| formula | space group | functional | result |
|---|---|---|---|
| monoclinic Al3Ge2 | C2/m | ML-r²SCAN | mass per unit volume 3.8 g/cc |
| cubic Li3SiPbIO4 | Pm-3m | ML-r2SCAN+rVV10 shifted to the HSE06 gap | η_max of an ideal 0.5 μm thick solar cell (direct transitions only) 0 % |